Estimates only: a machine-learned model predicted what each named method would give, and no value below is a calculation or measurement. Some random noise has been added.

The table lists the ML-estimated r2SCAN relaxed interfacial work of separation for the Cr(110)/rock salt-type TiN(110) stack with Cl at an areal density of 5.3 nm^-2 between the layers (remark: not checked against measurements) as 0.49 J/m².
Property: relaxed separation work; system: Al(111) bonded to B-ended aluminium diboride-type HfB2(0001) with S at 11.8 atoms per nm² in between (remark: not checked against measurements); ML-estimated r2SCAN value: 1.16 J/m2.
For K(110) in contact with GaN(10-10) (wurtzite structure) across an interface containing Zr at a dose of 5.7e14 cm^-2 (remark: this method failed its lab check), the ML-estimated r2SCAN+rVV10 relaxed work of separation (cost per unit area of detaching the film, with the impurity on the more favourable face) is 0.9 J/m².
Going by ML-estimated r2SCAN+rVV10, the relaxed separation energy per unit area for the interface between Sc(0001) and TaN-ended ε-Fe2N-type Ta2N(11-21) containing 7.8e14 atoms/cm² of H (remark: this method has passed no lab check, and failed one on pairs that react) should be 3.3 J/m².
With the ML-estimated r2SCAN functional, the relaxed work of separation for a film of Ru(0001) on LiAlO2(100) (γ-LiAlO2 structure) with Cl at a coverage of 1/2 ML at the interface (remark: not checked against measurements) works out to 0.2 J/m².
For the Ga(010)/BeO(11-20) (wurtzite structure) stack with a sheet density of 2.0e14 N atoms per cm² between the layers (remark: not checked against measurements), we find the ML-estimated r2SCAN relaxed film-substrate work of separation to be 0.4 J/m².
